Machine-learning estimates, not calculations

ML-predicted HSE06 gives a single Hf atom replacing Al adjacent to the Co interstitial in zinc-blende AlAs (F-43m) a neutral complex dissociation energy of 0.51 eV.
surrogate HSE06 predicts that Cu occupying one Hf site adjacent to Ba substituting for Hf in monoclinic HfO2 (P21/c) has a complex binding energy, Ba_Hf(0) + Cu_Hf(-1) → Ba_Hf–Cu_Hf(-1) of 1.96 eV.
surrogate HSE06 gives the Ge_In-Mn_Ga pair in CuAu-I ordered InGaAs2 (an ordered alloy) a binding energy (positive if they attract) (Ge_In(+1) + Mn_Ga(-1) → Ge_In–Mn_Ga(0)) of 0.3 eV.
ML-HSE06 predicts that one Co atom in an interstitial position directly beside the O interstitial in silicon (remark: shallow levels aren't counted) has a transition level above valence band (+1/0) of 1.11 eV.
ML-HSE06 gives barium replacing a zirconium atom paired with chlorine on the oxygen site in monoclinic ZrO2 (remark: shallow levels aren't counted) a position of the +1/-1 level above the VBM of 1.47 eV.
ML-estimated r2SCAN gives the +1 state of Mo_int in AlN (P63mc) (wurtzite) a rate-limiting migration barrier of 2.03 eV.
ML-predicted HSE06 gives the B_Zr-N_O complex in HfZrO4 (Pc) (an ordered alloy) a neutral complex dissociation energy of 2.15 eV.
estimated HSE06 predicts that In on interstitial sites [+1] in zinc-blende ZnSe has a migration barrier of 0.95 eV.
surrogate HSE06 predicts that Ca on Al's site next to interstitial O in alpha-Al2O3 (R-3c) (remark: shallow levels aren't counted) has a ε(+2/+1) above the valence band maximum of 0.36 eV.
surrogate HSE06 predicts that a nearest-neighbor pair of interstitial Cr and substitutional C on the O sublattice in α-quartz SiO2 has a binding energy (positive if they attract) (C_O(0) + Cr_i(+1) → C_O–Cr_i(+1)) of 2.77 eV.
estimated HSE06 predicts that a nearest-neighbor pair of substitutional K on the Zn sublattice and substitutional In on the Zn sublattice in wurtzite ZnO has a binding energy evaluated at the conduction band's bottom of 0.44 eV.
surrogate HSE06 predicts that the 1NN complex of As on the Si sublattice with the Ge-on-C substitution in 4H-SiC has a binding energy evaluated at the valence band's top of -0.02 eV.
ML-HSE06 predicts that Al on Ga's site next to Ga on As's site in zinc-blende GaAs has a defect-pair binding energy for Al_Ga(0) + Ga_As(-1) → Al_Ga–Ga_As(-1) of 0.1 eV.
ML-HSE06 gives Hf on Si's site next to interstitial Cr in β-Si3N4 (remark: shallow levels aren't counted) a transition level above valence band (-1/-2) of 4.94 eV.
ML-HSE06 gives F on the O site next to Sr at a Ga site in β-Ga2O3 a pair binding energy (F_O(+1) + Sr_Ga(-1) → F_O–Sr_Ga(0)) of 0.94 eV.
ML-estimated HSE06 gives Lu substituting for B and substitutional Sr on the B site on neighbouring sites in c-BN a complex binding energy with E_F at the valence band's top of 1.1 eV.